* Na3Pt9B5 in P4/nmm: ML-DFT-r2SCAN energy of formation -0.41 eV/atom
* FeGe2 in Pa-3, (100) surface: ML-r2SCAN+rVV10 surface energy 1.11 J/m2
* Y27SnN26 in Fm-3m: ML-DFT-HSE06 energy of formation -1.72 eV/atom
* Nb3Pt on amorphous SiO2: ML-DFT-r2SCAN (remark: a learned potential made the glass; this method failed a lab check) effective work function 4.09 eV
* LiCo2Ge in P3m1, (11-20) face: ML-DFT-r2SCAN adsorption energy of H by r2SCAN -0.83 eV
* amorphous Sn66Se19Al15 oxide: ML-r2SCAN+rVV10 (remark: a learned potential made the glass) formation energy -1.84 eV/atom
* monolayer PtS2 on NiAl(110): ML-r2SCAN+rVV10 unrelaxed work of separation 1.35 J/m²
* Rb2Te3 in Pnma, F on Te's site: ML-DFT-HSE06 (remark: further charges may be stable) transition level above valence band (+1/0) 0.47 eV
* TiV2S4 in Fdd2: ML-DFT-r2SCAN hole mass 2.50 m_e
* stack with a mixed oxide of beryllium (50%) and yttrium (50%) between amorphous SiO2 and amorphous HfO2: ML-DFT-r2SCAN (remark: a learned potential made the glass; this method failed a lab check; the HfO2 is largely crystalline) threshold shift -0.192 V
* AgBSe2O8 in Pm: ML-DFT-r2SCAN static permittivity 7.2
* Ga0.375In0.625As/GaP0.1875As0.8125 heterojunction, coherently strained to (001)-oriented GaAs: ML-HSE06+SOC (remark: this method failed a lab check) hole barrier from the first layer into the second 0.29 eV